ML estimates for materials that may not exist (not simulated directly):

At the ML-HSE06 level, Na4WO2N2 [P-3m1] shows a predicted E$_g$ of 3.89 eV.
At the ML-r²SCAN level, the (100) surface of AlSeAt [I-43m] shows an IP of 6.06 eV.
According to ML-r²SCAN+rVV10, Immm RbO(011) with an Im$\bar{3}$m W(110) overlayer (remark: this method failed a lab check) has a separation work of 0.58 J/m^2.
At the ML-r²SCAN level, Li$_2$LaScSe$_4$ [P2/m] shows an E$_{form}$ of -1.88 eV atom⁻¹.
At the ML-r²SCAN level, Mg8Cd8OTe3S12 [C2] shows a high-frequency dielectric constant ε$_∞$ (r2SCAN) of 4.98.
According to ML-r²SCAN+rVV10, glassy Zn$_{0.92}$In$_{0.08}$O$_x$ (remark: a learned potential made the glass) has a formation energy per atom of -1.54 eV atom⁻¹.
According to ML-r²SCAN, a (331) slab of Na$_2$TcPb [F$\bar{4}$3m] has a surface energy σ of 0.40 J/m^2.
According to ML-r²SCAN, gallium dissolved at low concentration in molybdenum [Im$\bar{3}$m] has a solution enthalpy referenced to the pure solute element of -0.22 eV.
According to ML-r²SCAN, a (001) slab of Sr$_2$IrGa$_2$ [P2$_1$/m] has a surface energy σ of 0.57 J/m^2.
According to ML-r²SCAN+U, Mn$_{11}$Co$_4$Ni$_2$O$_{30}$ [P6$_3$mc] (at a temperature of 300 K) has a lattice contribution to thermal conductivity in the isotopically pure limit of 24.1 W/(m·K).
At the ML-r²SCAN0 level, Gd$_8$Zr$_5$O$_{22}$ [Amm2] shows a static k value of 17.0.
According to ML-r²SCAN+rVV10, glassy Ga$_{0.67}$Ge$_{0.15}$Al$_{0.14}$In$_{0.04}$O$_{1.575}$ (remark: a learned potential made the glass) has a density of 4.93 g cm⁻³.